Compound  Symmetry  Method  Remark  Result
CuMnInSe3  C2221  ML-DFT-HSE06  -  predicted electronic band gap 1.53 eV
(In₂O₃)₀.₂₆₇(SnO₂)₀.₅₁₉(Ga₂O₃)₀.₂₁₅ glass  -  ML-DFT-r2SCAN  a learned potential made the glass  εs 14.5